Task: estimate the ML-r2SCAN result for rhombohedral Ca-Mg-Zn compound CaMg4Zn2 (space group R-3m).
Answer: lowest principal unscreened plasma frequency 4.8 eV

Q: What does ML-r2SCAN give for tetragonal Zr-Al compound Zr2Al (space group I4/mcm)?
A: The lowest principal unscreened plasma frequency is 3.3 eV.

Task: estimate the ML-r2SCAN result for tetragonal Ag10As4Co5Mg8Pt3 (space group P4/mmm).
Answer: lowest principal unscreened plasma frequency 2.5 eV

Task: estimate the ML-r2SCAN result for orthorhombic Nb-Au-Ga compound NbAu10Ga2 (space group Fmmm).
Answer: lowest principal unscreened plasma frequency 3.6 eV

Task: estimate the ML-r2SCAN result for rhombohedral Ir-Ga-Sn compound IrGa2Sn (space group R-3m).
Answer: lowest principal unscreened plasma frequency 4.5 eV

Q: What does ML-r2SCAN give for tetragonal iridium indium germanide (Ir12In3Ge) (space group P4/mmm)?
A: The lowest principal unscreened plasma frequency is 3.4 eV.

Task: estimate the ML-r2SCAN+rVV10 result for YAgBi2 (space group P4/nmm).
Answer: lowest principal unscreened plasma frequency 3.0 eV

Q: What does ML-r2SCAN give for orthorhombic La-Pt-Fe compound La3Pt4Fe4 (space group Immm)?
A: The lowest principal unscreened plasma frequency is 2.3 eV.

Q: What does ML-r2SCAN give for tetragonal As2PaSm2 (space group P4/mbm)?
A: The lowest principal unscreened plasma frequency is 2.1 eV.

Q: What does ML-r2SCAN give for Mg3Sc15CdNi5 (space group I4/mcm)?
A: The lowest principal unscreened plasma frequency is 1.4 eV.

Q: What does ML-r2SCAN give for tetragonal gold manganese silver antimonide (AuMnAgSb) (space group P4/nmm)?
A: The lowest principal unscreened plasma frequency is 3.7 eV.

Q: What does ML-r2SCAN give for LaRu2Ge5 (space group Immm)?
A: The lowest principal unscreened plasma frequency is 2.8 eV.

Q: What does ML-r2SCAN give for tetragonal lanthanum cobalt gold phosphide (La2Co4AuP3) (space group P-4m2)?
A: The lowest principal unscreened plasma frequency is 1.6 eV.

Q: What does ML-r2SCAN+rVV10 give for tetragonal silver copper bismuth telluride (Ag2CuBiTe4) (space group I-42m)?
A: The lowest principal unscreened plasma frequency is 2.0 eV.

Task: estimate the ML-r2SCAN result for Zr2MnPt3 (space group R-3m).
Answer: lowest principal unscreened plasma frequency 2.9 eV

Q: What does ML-r2SCAN give for rhombohedral Y-Sn-Ru-Ti compound Y4SnRu2Ti (space group R-3m)?
A: The lowest principal unscreened plasma frequency is 2.5 eV.

Q: What does ML-r2SCAN give for Th3Ti6Ge4P2Pd3 (space group P4/mmm)?
A: The lowest principal unscreened plasma frequency is 1.4 eV.

Task: estimate the ML-r2SCAN result for orthorhombic Ca-Au-Mg compound Ca2AuMg2 (space group Amm2).
Answer: lowest principal unscreened plasma frequency 4.1 eV

Q: What does ML-r2SCAN give for tetragonal V-In-Mo compound V5In4Mo (space group P4/mmm)?
A: The lowest principal unscreened plasma frequency is 1.0 eV.

Task: estimate the ML-r2SCAN result for Zr10Sc3Ag5Hg4B3 (space group Fdd2).
Answer: lowest principal unscreened plasma frequency 1.3 eV

Task: estimate the ML-r2SCAN result for monoclinic BaCa2Mg2Si3Zn2 (space group Cm).
Answer: lowest principal unscreened plasma frequency 1.3 eV

Task: estimate the ML-r2SCAN result for tetragonal magnesium germanide (Mg3Ge2) (space group P43212).
Answer: lowest principal unscreened plasma frequency 2.6 eV

Q: What does ML-r2SCAN give for orthorhombic Ni-Co compound Ni3Co (space group Pmma)?
A: The lowest principal unscreened plasma frequency is 6.4 eV.

Task: estimate the ML-r2SCAN result for tetragonal Co-Ni-Pt compound CoNi9Pt2 (space group P4/mmm).
Answer: lowest principal unscreened plasma frequency 5.8 eV

Q: What does ML-r2SCAN give for orthorhombic strontium aluminum silicide (Sr3Al2Si3) (space group Cmcm)?
A: The lowest principal unscreened plasma frequency is 1.5 eV.

Q: What does ML-r2SCAN give for orthorhombic lanthanum rhodium tin germanide (LaRh3SnGe) (space group Cmcm)?
A: The lowest principal unscreened plasma frequency is 2.4 eV.

Q: What does ML-r2SCAN give for orthorhombic Ni-Sn compound Ni3Sn (space group Pmmn)?
A: The lowest principal unscreened plasma frequency is 4.2 eV.

Q: What does ML-r2SCAN give for monoclinic Cu-Au-Tl compound Cu4Au5Tl (space group C2/m)?
A: The lowest principal unscreened plasma frequency is 6.0 eV.

Task: estimate the ML-r2SCAN result for orthorhombic V-Cr-Mn compound VCr3Mn4 (space group Pmmm).
Answer: lowest principal unscreened plasma frequency 4.2 eV

Task: estimate the ML-r2SCAN result for tetragonal Ba3Pt8RhRu3Si (space group P4mm).
Answer: lowest principal unscreened plasma frequency 1.7 eV

Q: What does ML-r2SCAN give for tetragonal Nb-Cr-Ru compound Nb3Cr2Ru (space group P4/mmm)?
A: The lowest principal unscreened plasma frequency is 4.6 eV.

Q: What does ML-r2SCAN give for orthorhombic Ca-Y-Au compound Ca3Y3Au4 (space group Amm2)?
A: The lowest principal unscreened plasma frequency is 2.2 eV.